README: all listed values are machine-learned estimates of what the stated method would give and should not be cited as calculations or measurements. Some random noise has been added.

The estimated HSE06 value of the incremental binding energy (separate cluster and interstitial minus the combined complex, all neutral) for the Au interstitial trapped by a complex of one vacancy and three Sb on adjoining lattice sites in silicon is 3.6 eV.
Turning to the vanadium interstitial at the boundary between Ge(111) and a film of Yb (remark: an idealized interface), the estimated r2SCAN solute segregation energy (energy with the dopant at its preferred interface site less that with it in the semiconductor) amounts to -2.88 eV.
This section concerns Sn at a site normally held by Si immediately neighbouring an interstitial Na atom in SiGe, ordered as zinc blende (the real alloy is random) (remark: all defects neutral), whose pairwise binding energy in estimated HSE06 is 0.60 eV.
In estimated r2SCAN, the segregation energy (negative when the best interface site is more stable than a site inside the semiconductor) associated with C substituting for Si at the boundary between SiGe(001) and a film of ScGe (CrB type) (remark: an idealized interface) is -0.5 eV.
Property: relaxed work of adhesion; system: V(110) bonded to fluorite-type NiSi2(110) with Ti at a dose of 2.4e14 cm^-2 in between (remark: not checked against measurements); estimated r2SCAN value: 3.5 J/m2.
The minimum segregation energy (interface minus semiconductor interior, at the most favourable site) for an extra Cu atom between lattice sites at the junction of Na and Si(110) (remark: an idealized interface), according to estimated r2SCAN, is -1.29 eV.
Within estimated HSE06, the total cluster binding energy for a vacancy with two Ga and one N on neighbouring lattice sites in germanium (remark: all defects neutral) comes to 2.6 eV.
Our estimated r2SCAN estimate of the segregation energy for a single Na interstitial at the buried interface of Rh2Si (Co2Si type)-covered SiGe(001) (remark: an idealized interface) is -1.8 eV.
Evaluating the relaxed adhesion energy (work per area to split the interface, minimized over which surface keeps the impurity) for Cu(111) on Ti-ended Ti5Si3(10-11) (Mn5Si3 structure) with N at a coverage of 0.57 ML between them (remark: not checked against measurements) with estimated r2SCAN gives 1.6 J/m2.
In the case of Be occupying one N site adjacent to Bi at a site normally held by N in Si2N2O, the binding energy (cost of moving the two defects far apart, all species neutral) from estimated HSE06 is about 1.0 eV.
For the Bi-on-Si substitution immediately neighbouring the C_i defect in SiGe (F-43m), the pairing energy (isolated neutral defects minus neutral pair, positive if bound) expected from estimated HSE06 is 1.2 eV.
For the Ni interstitial placed at the NbB (relaxed from COD 1511254)-on-Si(001) interface (remark: an idealized interface), the interfacial segregation energy (energy at the preferred interface site, taking the semiconductor interior as zero) expected from estimated r2SCAN is -1.80 eV.
Note on a vacancy decorated with two In and two Bi on adjacent substitutional sites in Si (Fd-3m): total association energy (energy released when the vacancy and all dopants come together, all species neutral) with estimated HSE06 is 7.1 eV.
Modelling the nearest-neighbour configuration of an extra Ti atom between lattice sites and an extra Ru atom between lattice sites in CeO2 (Fm-3m) with estimated HSE06, one finds that the defect-pair binding energy (all species neutral, positive for attraction) is 0.8 eV.
Entry for the defect in Si (Fd-3m) made by adding an interstitial Ru atom to a vacancy whose nearest neighbours include two Be: estimated HSE06 incremental binding energy (separate cluster and interstitial minus the combined complex, all neutral) = 2.41 eV.
With the estimated r2SCAN functional, the segregation energy per dopant atom for Al on the Ge sublattice at the interface of Ge(111) with an overlayer of VSi2 (remark: an idealized interface) works out to about -0.7 eV.
Method: estimated HSE06; property: pair binding strength (energy by which the neutral pair lies below its separate neutral constituents); structure: the Ru adatom and the N-on-Se substitution on neighbouring sites in monolayer WSe2; value: about 2.3 eV.
